Estimated by a model fitted to DFT

Cm ScAl3N4(010) [wurtzite (11-20)] on Pnna BiNbO4(010) was studied in ML-predicted r2SCAN+rVV10, where its ideal work of separation equals 1.6 J/m².
Within ML-predicted r2SCAN+rVV10, NbGa3(001) on CdP2(100) (remark: this method failed a lab check: work of separation) is found to have an ideal work of separation of 1.43 J/m².
Within ML-predicted r2SCAN+rVV10, YNi2(111) on Ti8C5(01-12) is found to have an ideal work of separation of 2.71 J/m².
Nb5Ge3(101) on NaMgF3(010) was studied in ML-predicted r2SCAN+rVV10 (remark: this method failed a lab check: work of separation), where its ideal work of separation equals 1.02 J/m².
PbS(110) on c-BN(110) was studied in ML-predicted r2SCAN+rVV10, where its ideal work of separation equals 0.44 J/m².
Within ML-predicted r2SCAN+rVV10, LiF(100) on TlSbTe2(11-20) is found to have an ideal work of separation of 0.24 J/m².
Within ML-predicted r2SCAN+rVV10, Pbcn W2C(010) on P63/mcm Ta5N6(0001) is found to have an ideal work of separation of 3.32 J/m².
Within ML-predicted r2SCAN+rVV10, fcc Co(100) on ZrRu(111) is found to have an ideal work of separation of 4.06 J/m².